Rough figures, taken from calculations and perturbed at random

crystal & space group & case & method & remark & result \\
\hline
B1 MgO & - & Al–F defect pair ($\mathrm{Al_{Mg}}$–$\mathrm{F_{O}}$) & approximate HSE06 & - & pair binding energy (neutral pair from neutral constituents, positive means attraction) 0.96 eV \\
β-Ga$_{2}$O$_{3}$ & C2/m & Fe–S defect pair ($\mathrm{Fe_{Ga}}$–$\mathrm{S_{O}}$) & approximate HSE06 & - & transition level ε(+2/0) measured from the VBM 0.97 eV \\
baddeleyite-type HfO$_{2}$ & - & vacancy–Li defect pair ($\mathrm{Va_{Hf}}$–$\mathrm{Li_{i}}$) & approximate HSE06 & the host may rearrange around v_Hf–Li_i(+2); a lower state of v_Hf–Li_i(+2) may be missing; v_Hf(+1) can rearrange into a lower defect; the host may rearrange around v_Hf(+1); a lower state of v_Hf(+1) may be missing & pair binding energy (Fermi level at the host's own trapped hole's level, positive means attraction) 1.42 eV \\
4H-SiC & P63mc & P on C's site next to vanadium (V, which isn't a vacancy) on Si's site & approximate HSE06 & - & pair binding energy ($\mathrm{P_{C}}^{+1}$ + $\mathrm{vanadium_{Si}}^{0}$ ⇌ ($\mathrm{P_{C}}$-$\mathrm{vanadium_{Si}}$)$^{+1}$, positive means attraction) 0.76 eV \\
α-Al$_{2}$O$_{3}$ & - & Ge–La defect pair ($\mathrm{Ge_{Al}}$–$\mathrm{La_{Al}}$) & approximate HSE06 & - & transition level ε(+3/+2) measured from the VBM 0.26 eV \\
zircon-type HfSiO$_{4}$ & - & B–Ti defect pair ($\mathrm{B_{Si}}$–$\mathrm{Ti_{Hf}}$) & approximate HSE06 & the host may rearrange around B_Si–Ti_Hf(+1) & pair binding energy ($\mathrm{B_{Si}}^{+1}$ + $\mathrm{Ti_{Hf}}^{0}$ ⇌ ($\mathrm{B_{Si}}$-$\mathrm{Ti_{Hf}}$)$^{+1}$, positive means attraction) 0.27 eV \\
ordered Hf$_{0.5}$Zr$_{0.5}$O$_{2}$ & Pc & N–Ta defect pair ($\mathrm{N_{O}}$–$\mathrm{Ta_{Hf}}$), an ordered alloy & approximate HSE06 & some electrons of N_O–Ta_Hf(-4) may be the host's own; some electrons of Ta_Hf(-3) may be the host's own & pair binding energy ($\mathrm{N_{O}}^{-1}$ + $\mathrm{Ta_{Hf}}^{-3}$ ⇌ ($\mathrm{N_{O}}$-$\mathrm{Ta_{Hf}}$)$^{-4}$, positive means attraction) -0.21 eV \\
C & Fd-3m & B on C's site next to a vacancy of C & approximate HSE06 & - & pair binding energy ($\mathrm{B_{C}}^{-1}$ + $\mathrm{Va_{C}}^{+2}$ ⇌ ($\mathrm{B_{C}}$-$\mathrm{Va_{C}}$)$^{+1}$, positive means attraction) 3.23 eV \\
wurtzite GaN & P63mc & B on Ga's site next to Zn on Ga's site & approximate HSE06 & - & pair binding energy ($\mathrm{B_{Ga}}^{0}$ + $\mathrm{Zn_{Ga}}^{-1}$ ⇌ ($\mathrm{B_{Ga}}$-$\mathrm{Zn_{Ga}}$)$^{-1}$, positive means attraction) 0.3 eV \\
cubic Y2O3 & Ia-3 & N on O's site next to N on O's site & approximate HSE06 & - & pair binding energy (E$_{F}$ at the CBM, positive means attraction) 0.16 eV \\
alpha-quartz SiO2 & P3221 & S on O's site next to Sn on Si's site & approximate HSE06 & the host may rearrange around S_O–Sn_Si(-1) & pair binding energy ($\mathrm{S_{O}}^{0}$ + $\mathrm{Sn_{Si}}^{-1}$ ⇌ ($\mathrm{S_{O}}$-$\mathrm{Sn_{Si}}$)$^{-1}$, positive means attraction) 1.31 eV \\
alpha-quartz GeO$_{2}$ & - & substitutional Mg impurity at the Ge site ($\mathrm{Mg_{Ge}}$) & approximate HSE06 & - & transition level ε(−1/−2) measured from the VBM 2.4 eV \\